{"formula": "monolayer MoSSe (S side down) on Ti(10-11)", "xc": "ML-r2SCAN+rVV10 with HSE06 band edges", "remark": "this method failed a lab check", "electron barrier [eV]": 1.0}
{"formula": "intermetallic Co₃GaPt₄", "sg": "R3̄m", "xc": "ML-DFT (r2SCAN)", "estimated band gap [eV]": 0.0}
{"formula": "SiO₂-ZrO₂-SrO-Al₂O₃ glass (molar ratio 62.9:24.7:9.3:3.1)", "xc": "ML-r2SCAN+rVV10", "remark": "a learned potential made the glass", "density [g/cm³]": 3.2}
{"formula": "P6₃/mmc MoSe₂ (0001)/P4/nmm SmSF (001) stack", "xc": "ML-r2SCAN+rVV10 with HSE06 band edges", "remark": "4f levels left out", "valence offset (film less substrate) [eV]": 1.6}
{"formula": "In₃AlSb₄ (indium aluminum antimonide)", "sg": "P4̄3m", "case": "N substituting for Sb (N_{Sb}), at the defect's most favorable μ limit", "xc": "ML-r2SCAN+rVV10 with HSE06 band edges", "remark": "further charges may be stable", "formation energy with Fermi level in mid gap [eV]": 3.6}
{"formula": "Al₂O₃-P₂O₅ glass (molar ratio 91:9)", "xc": "ML-r2SCAN+rVV10", "remark": "a learned potential made the glass", "Young's modulus [GPa]": 147}
{"formula": "InNbO₄ (indium orthoniobate)", "sg": "P2/c", "case": "Cl substituting for O (Cl_{O}), at the defect's most favorable μ limit", "xc": "ML-r2SCAN with HSE06 band edges", "remark": "further charges may be stable", "formation energy with Fermi level in mid gap [eV]": 1.0}
{"formula": "Ca₂MgCdTe₄ (calcium magnesium cadmium telluride)", "sg": "C2", "xc": "ML-DFT (r2SCAN)", "mean lattice thermal conductivity with one isotope of each element at 300 K by the Boltzmann equation in r2SCAN [W/(m K)]": 1.0}
{"formula": "monolayer SnS supported on Ta (110)", "xc": "ML-r2SCAN+rVV10", "unrelaxed work of separation [J/m²]": 4.6}
{"formula": "intermetallic MgHf₂Cu₆(213̄0) surface", "sg": "P6/mmm", "xc": "ML-DFT (r2SCAN)", "surface energy [J/m2]": 1.8}
{"formula": "intermetallic La₂Pd₇In₁₂(0001) surface", "sg": "P6̄", "xc": "ML-DFT (r2SCAN)", "surface energy [J/m2]": 1.0}
{"formula": "HfZrAs (hafnium zirconium arsenide)", "sg": "P6̄2m", "xc": "ML-DFT (r2SCAN)", "plasma frequency [eV]": 2.6}
{"formula": "amorphous Si56Y25Ti12Al7 oxide", "xc": "ML-DFT (r2SCAN)", "remark": "a learned potential made the glass", "estimated gap with tail states [eV]": 3.4}
{"formula": "W₄MnSi₂ (tungsten manganese silicide)", "sg": "Ima2", "case": "(110) surface plane", "xc": "ML-DFT (r2SCAN)", "surface energy [J/m2]": 2.5}
{"formula": "intermetallic Ba₃Sr₆Mg", "sg": "P2₁/m", "case": "Ba_Mg–Mg_Ba double antisite, charge: 0", "xc": "ML-DFT (r2SCAN)", "energy to exchange two nearby atoms [eV]": 0.1}
{"formula": "Se₄₀As₃₁Sb₂₉ glass", "xc": "ML-DFT (r2SCAN)", "remark": "a learned potential made the glass", "static dielectric constant": 23}
{"formula": "Ni₆CuInN₂ (nickel copper indium nitride)", "sg": "Fmmm", "xc": "ML-DFT (r2SCAN)", "energy of formation [eV/atom]": 0.0}
{"formula": "CaGa₂N₄Si", "sg": "I4̄2m", "case": "vacant N site (Va_{N}), at the defect's most favorable μ limit", "xc": "ML-r2SCAN with HSE06 band edges", "remark": "further charges may be stable", "formation energy with Fermi level in mid gap [eV]": 1.6}
{"formula": "Si₀.₆₈La₀.₃₂O₁.₄₁N₀.₂₉ glass", "xc": "ML-DFT (r2SCAN)", "remark": "a learned potential made the glass", "estimated gap with tail states [eV]": 3.6}
{"formula": "LiY(CO3)F2", "sg": "Pnma", "xc": "ML-hybrid DFT (HSE06)", "electronic permittivity": 2.5}
{"formula": "SrScIr", "sg": "P4/nmm", "case": "(001) surface", "xc": "ML-DFT (r2SCAN)", "work function [eV]": 2.6}
{"formula": "Ni6PbSe2", "sg": "I4mm", "xc": "ML-DFT (r2SCAN)", "bulk modulus [GPa]": 115}
{"formula": "SrTiO₃/YScO₃ grown on PbSn₀.₅Ti₀.₅O₃(001)", "xc": "an ML model of a dielectric-dependent hybrid+SOC", "remark": "this method failed a lab check", "hole barrier from the first layer into the second [eV]": 0.3}
{"formula": "P-3m1 Pr2O3(0001) on Pn-3m Cu2O(111)", "xc": "ML-r2SCAN+rVV10", "remark": "this method failed a lab check", "work of separation [J/m²]": 1.4}